Machine-learning estimates, not calculations

1. ferroelectric orthorhombic hafnium dioxide, Br_O-H_i pair: surrogate HSE06 (remark: shallow levels aren't counted) (-2/0) charge transition level above the VBM 5.28 eV
2. MgO [Fm-3m], Zn on Mg's site next to a vacancy of O: ML-estimated HSE06 (remark: shallow levels aren't counted) (0/+1) charge transition level above the VBM 3.45 eV